Estimated by a model fitted to DFT

Pm-3m HoTl(110) on P-3m1 HfSe2(0001) by surrogate r²SCAN+rVV10 (remark: this method failed a lab check: work of separation) => ideal work of separation (W_sep) 1.07 J m-2
hexagonal close-packed osmium (10-10) on tetragonal MnIr (110) by surrogate r²SCAN+rVV10 => ideal work of separation (W_sep) 5.28 J m-2
P-3m1 Ti2O(10-10) on P-3m1 Ba5Nb4O15(0001) by surrogate r²SCAN+rVV10 (remark: this method failed a lab check: work of separation) => ideal work of separation (W_sep) 2.28 J m-2
cubic copper(I) iodide (100) on rhombohedral LiRhO2 (10-14) by surrogate r²SCAN+rVV10 => ideal work of separation (W_sep) 0.81 J m-2
Fm-3m LiCl(100) on R-3m UO2F2(0001) by surrogate r²SCAN+rVV10 => ideal work of separation (W_sep) 0.25 J m-2
P63/mmc InSe(0001) on P-3m1 CaO2H2(0001) by surrogate r²SCAN+rVV10 => ideal work of separation (W_sep) 0.21 J m-2
B2 PrHg (111) on tetragonal titanium diantimonide (112) by surrogate r²SCAN+rVV10 => ideal work of separation (W_sep) 2.4 J m-2
Im-3m Ta(110) on Pm-3m Cu3Au(100) by surrogate r²SCAN+rVV10 => ideal work of separation (W_sep) 4.53 J m-2
Ag(111) on Sr-ended SrSnO3(010) (orthorhombic perovskite structure) by surrogate r²SCAN+rVV10 (remark: this method failed a lab check: a work of adhesion's change between two substrates) => separation work 0.68 J m-2
fcc copper (111) on rhombohedral RbSmSe2 (0001) by surrogate r²SCAN+rVV10 (remark: this method failed a lab check: work of separation) => ideal work of separation (W_sep) 0.38 J m-2
hexagonal LaZn5 (10-10) on hexagonal aluminum nitride (11-20) by surrogate r²SCAN+rVV10 (remark: this method failed a lab check: work of separation) => ideal work of separation (W_sep) 1.74 J m-2
Os(0001) on Y-ended YB2(11−21) (aluminium diboride structure) by surrogate r²SCAN+rVV10 (remark: this method has passed no lab check, and failed one on pairs that react) => separation work 2.8 J m-2
tetragonal tantalum phosphide (001) on D8m pentatungsten trisilicide (110) by surrogate r²SCAN+rVV10 => ideal work of separation (W_sep) 5.33 J m-2
monoclinic zirconium triselenide (001) on cubic iron disulfide (100) by surrogate r²SCAN+rVV10 => ideal work of separation (W_sep) 0.34 J m-2
A15 Nb3Au (110) on orthorhombic zirconium monosilicide (010) by surrogate r²SCAN+rVV10 => ideal work of separation (W_sep) 3.85 J m-2
cubic lanthanum (111) on rhombohedral barium hexafluorotitanate (11-20) by surrogate r²SCAN+rVV10 (remark: this method failed a lab check: work of separation) => ideal work of separation (W_sep) 1.16 J m-2
orthorhombic dinickel silicide (101) on rhombohedral Ca2PI (0001) by surrogate r²SCAN+rVV10 (remark: this method failed a lab check: work of separation) => ideal work of separation (W_sep) 0.47 J m-2
hexagonal LaGa2 (0001) on hexagonal magnesium (0001) by surrogate r²SCAN+rVV10 => ideal work of separation (W_sep) 1.77 J m-2
Pm-3m VRh3(110) on Pnnm Zr2Se(100) by surrogate r²SCAN+rVV10 => ideal work of separation (W_sep) 3.09 J m-2
P6/mmm BaAg5(11-21) on P42/mnm MoO2(101) by surrogate r²SCAN+rVV10 => ideal work of separation (W_sep) 1.49 J m-2
hexagonal Pt2Si3 (0001) on benitoite-type BaTiSi3O9 (0001) by surrogate r²SCAN+rVV10 (remark: this method failed a lab check: work of separation) => ideal work of separation (W_sep) 2.1 J m-2
Pmmn Cu3Sn(001) on Fm-3m LaMg3(100) by surrogate r²SCAN+rVV10 => ideal work of separation (W_sep) 2.05 J m-2
matlockite-type calcium hydride bromide (001) on kesterite-type Cu2ZnGeTe4 (001) by surrogate r²SCAN+rVV10 => ideal work of separation (W_sep) 0.22 J m-2
cubic Laves phase LuIr2 (100) on hexagonal ruthenium (0001) by surrogate r²SCAN+rVV10 => ideal work of separation (W_sep) 4.2 J m-2
P63mc Ru7B3(10-10) on P63/mmc Re(10-10) by surrogate r²SCAN+rVV10 => ideal work of separation (W_sep) 5.26 J m-2
cubic Pd3Sn (100) on hexagonal molybdenum diselenide (0001) by surrogate r²SCAN+rVV10 (remark: this method failed a lab check: work of separation) => ideal work of separation (W_sep) 1.44 J m-2
P21/c SrBiO3(011) on I41/amd BaCu2O2(100) by surrogate r²SCAN+rVV10 => ideal work of separation (W_sep) 1 J m-2
cubic FeCo (110) on body-centered cubic tungsten (111) by surrogate r²SCAN+rVV10 => ideal work of separation (W_sep) 4.81 J m-2
hexagonal molybdenum phosphide (0001) on orthorhombic chrome carbide (101) by surrogate r²SCAN+rVV10 => ideal work of separation (W_sep) 5.06 J m-2
Im-3m W(110) on R-3m RbTmS2(0001) by surrogate r²SCAN+rVV10 (remark: this method failed a lab check: work of separation) => ideal work of separation (W_sep) 0.32 J m-2
orthorhombic BaPd (010) on cubic zirconium dodecaboride (110) by surrogate r²SCAN+rVV10 => ideal work of separation (W_sep) 2.1 J m-2
tantalum nitride (10-10) [P-62m] on cubic scandium dodecaboride (111) by surrogate r²SCAN+rVV10 => ideal work of separation (W_sep) 5.36 J m-2